A fitted model's guesses for real and hypothetical materials (not simulated directly)

- Ba₄LaP₄ (space group P2₁): ML-r²SCAN+rVV10 estimated bandgap 0.05 eV
- K₄Rb₂Lu₃AuO₅ (space group P2/m): ML-r²SCAN estimated bandgap 0.00 eV
- Ag₈PbS₆ (space group Pmn2₁): ML-r²SCAN+rVV10 estimated bandgap 0.25 eV
- NbAlSb (space group P4/nmm): ML-r²SCAN+rVV10 estimated bandgap 0.00 eV
- Sr₃La₆Sn₂TeSe₁₃ (space group P2₁/c): ML-r²SCAN+rVV10 estimated bandgap 1.50 eV
- TaNi₁₂Ge₃ (space group P6₁22): ML-r²SCAN estimated bandgap 0.00 eV
- LiScAg₆SnS₁₉ (space group P-42₁m): ML-r²SCAN+rVV10 estimated bandgap 1.19 eV
- NaCa₄InS₆ (space group C2/m): ML-r²SCAN+rVV10 estimated bandgap 2.49 eV